Neural-network predictions for real and hypothetical materials (not calculations):

When amorphous Mo41N54Ta5 is calculated with ML-r2SCAN (remark: a learned potential made the glass), the density is 8.08 g/cm³.

When amorphous Sc0.9Ge0.07Ga0.03 alloy is calculated with ML-r²SCAN+rVV10 (remark: a learned potential made the glass), the density is 3.32 g/cm³.

When a-Lu0.59Se0.24Ga0.17 is calculated with ML-r²SCAN+rVV10 (remark: a learned potential made the glass), the density is 9.88 g/cm³.

We ran ML-r²SCAN+rVV10 on a-In0.93Si0.07O1.53 (remark: a learned potential made the glass) and found that its density is 6.60 g/cm³.

We ran ML-r²SCAN+rVV10 on a-Hf0.84Si0.08Al0.08O1.96 (remark: a learned potential made the glass) and found that its density is 8.55 g/cm³.

We ran ML-r²SCAN+rVV10 on a-As0.5Fe0.43Sn0.07 (remark: a learned potential made the glass) and found that its density is 6.40 g/cm³.

When amorphous aluminum silicon hafnium oxynitride (Si/(Al+Si+Hf) = 0.2, Hf/(Al+Si+Hf) = 0.15, N/(N+O) = 0.5) is calculated with ML-r²SCAN+rVV10 (remark: a learned potential made the glass), the density is 4.38 g/cm³.

When amorphous Fe0.7Ta0.18B0.12 alloy is calculated with ML-r2SCAN (remark: a learned potential made the glass), the density is 9.99 g/cm³.

When a-ZnO-HfO2 (molar ratio 61:39) is calculated with ML-r²SCAN+rVV10 (remark: a learned potential made the glass), the density is 7.45 g/cm³.

When amorphous In41W28Ge20La11 oxide is calculated with ML-r²SCAN+rVV10 (remark: a learned potential made the glass), the density is 6.24 g/cm³.

We ran ML-r²SCAN+rVV10 on a-Ti0.87Ge0.13Ox (remark: a learned potential made the glass) and found that its density is 3.95 g/cm³.

We ran ML-r²SCAN+rVV10 on a-La0.76Bi0.24Ox (remark: a learned potential made the glass) and found that its density is 6.73 g/cm³.